These calculated values have been blurred a little, so none is exact.

We report the approximate HSE06 metastable transition level above valence band (+2/+1) for a Ta–H defect pair (Ta_Zr–H_i) in monoclinic zirconium oxide as 4.1 eV.
For a C–C defect pair (C_O–C_O) in bixbyite indium sesquioxide (remark: C_O–C_O(+6) may not be converged; a level of C_O–C_O may be missing), approximate r2SCAN gives the transition level above valence band (+6/+4) as about -0.83 eV.
Method: approximate dielectric-dependent hybrid+SOC; property: hole barrier from the first layer into the second; structure: YAl0.25In0.75O3/PbHfO3 on BaHf0.5Ge0.5O3(001); value: -0.82 eV.
Next is a film of MgPd (110) on YNiBi (110) (remark: this method failed a lab check: work of separation), where approximate r2SCAN+rVV10 puts the work of separation at 2.57 J/m².
Question: For the S_Si impurity at film site 1 in wide sample 1 of the Si/a-Ti0.50Si0.50 interface (local coordination 4 Ti + 3 Si), what is the shift of the electron barrier in approximate r2SCAN (VASP, unrelaxed)? Answer: about 0.0 eV.
For PbHf0.5Ge0.5O3/KNbO3, strained to KNbO3 (001) (remark: this method failed a lab check: barrier for electrons), approximate dielectric-dependent hybrid+SOC gives the electron barrier from the first layer into the second as about -1.1 eV.
